Values estimated by a neural network for real and hypothetical materials.

hexagonal Ca4Mg2Ti3Ir12Pd9 (space group P63/mmc) | ML-r²SCAN | hyperbolic spectral bandwidth Δ(ħω): 0.00 eV
hexagonal TiWIr6 (space group P-6m2) | ML-r²SCAN | hyperbolic spectral bandwidth Δ(ħω): 0.00 eV
monoclinic Ce2Ir2Ge2C (space group C2/m) | ML-r²SCAN | hyperbolic spectral bandwidth Δ(ħω): 0.00 eV
Hf2Ti13In3Sn2 (space group I-4m2) | ML-r²SCAN | hyperbolic spectral bandwidth Δ(ħω): 0.00 eV
tetragonal Hf2Mg2MnSn2Pt3 (space group P4mm) | ML-r²SCAN | hyperbolic spectral bandwidth Δ(ħω): 0.00 eV
tetragonal La2Mn3PdSi4 (space group P-4m2) | ML-r²SCAN | hyperbolic spectral bandwidth Δ(ħω): 0.00 eV
monoclinic Hf12Al2Zn4Ni3 (space group Pm) | ML-r²SCAN | hyperbolic spectral bandwidth Δ(ħω): 0.00 eV
Ni3RhSe8 (space group C2/m) | ML-r2SCAN+rVV10 | hyperbolic spectral bandwidth Δ(ħω): 0.00 eV
hexagonal Ge2In (space group P63/mmc) | ML-r²SCAN | hyperbolic spectral bandwidth Δ(ħω): 0.00 eV
monoclinic MgPdGa2 (space group P21/m) | ML-r²SCAN | hyperbolic spectral bandwidth Δ(ħω): 0.00 eV
LaPd2Pt2 (space group Pmma) | ML-r²SCAN | hyperbolic spectral bandwidth Δ(ħω): 0.00 eV
Ti4CuTlN2 (space group P-6m2) | ML-r²SCAN | hyperbolic spectral bandwidth Δ(ħω): 0.00 eV
rhombohedral Y3Ir7Zn2 (space group R-3m) | ML-r²SCAN | hyperbolic spectral bandwidth Δ(ħω): 0.00 eV
rhombohedral SrY4Mg2ZnNi11 (space group R3m) | ML-r²SCAN | hyperbolic spectral bandwidth Δ(ħω): 0.00 eV
ZrAl8In3 (space group R3m) | ML-r²SCAN | hyperbolic spectral bandwidth Δ(ħω): 0.00 eV
hexagonal NiNbSn (space group P63/mmc) | ML-r²SCAN | hyperbolic spectral bandwidth Δ(ħω): 0.00 eV
Ti3Cr2As4Rh7 (space group I4/mmm) | ML-r²SCAN | hyperbolic spectral bandwidth Δ(ħω): 0.00 eV
tetragonal ZnNi2B2 (space group I4/mmm) | ML-r²SCAN | hyperbolic spectral bandwidth Δ(ħω): 0.00 eV
orthorhombic LaYRu2Ga (space group Imm2) | ML-r²SCAN | hyperbolic spectral bandwidth Δ(ħω): 0.00 eV
Ti2NiGa3 (space group Pmm2) | ML-r²SCAN | hyperbolic spectral bandwidth Δ(ħω): 0.00 eV
Mn4AuGaN2 (space group P-6m2) | ML-r²SCAN | hyperbolic spectral bandwidth Δ(ħω): 0.00 eV
orthorhombic Hf6RuCu5 (space group Cmmm) | ML-r²SCAN | hyperbolic spectral bandwidth Δ(ħω): 0.00 eV
orthorhombic Sr3AgGa2 (space group Cmmm) | ML-r²SCAN | hyperbolic spectral bandwidth Δ(ħω): 0.00 eV
orthorhombic Sc16Ga9Ag4Ru2 (space group Fmm2) | ML-r²SCAN | hyperbolic spectral bandwidth Δ(ħω): 0.00 eV